Surrogate-model predictions

formula  theory  remark  W_sep [J m⁻²]
Ti2C(100)/SiC(100) [F-43m] junction  estimated r2SCAN+rVV10  this method failed a lab check: work of separation  4.85
TiB2(0001)/CaWO4(001) junction  estimated r2SCAN+rVV10  this method failed a lab check: work of separation  2.56
ZrB12(111)/TaC(100) junction  estimated r2SCAN+rVV10  -  2.98
TiN(001)/MoO3(100) interface  estimated r2SCAN+rVV10  this method failed a lab check: a work of adhesion's change between two substrates  1.47
V3B2(100)/Cu2ZnGeS4(001) junction  estimated r2SCAN+rVV10  this method failed a lab check: work of separation  3.06
NbB(001)/Hf3Al3C5(0001) junction  estimated r2SCAN+rVV10  -  3.2
R-3m Bi3Se4(0001) on Pnma Co2Si(101)  estimated r2SCAN+rVV10  -  2.13
F-43m CuI(110) on Pbcn CaB2O4(001)  estimated r2SCAN+rVV10  -  0.3
CaAgAs(10-10)/SrGeTeO6(11-22) junction  estimated r2SCAN+rVV10  -  1.58
V(100)/SrS2(100) junction  estimated r2SCAN+rVV10  this method failed a lab check: work of separation  3.84
Sr3BiN(110)/SrZn2P2(0001) junction  estimated r2SCAN+rVV10  -  1.17
ScGe2(021)/RbLaSe2(0001) junction  estimated r2SCAN+rVV10  this method failed a lab check: work of separation  0.32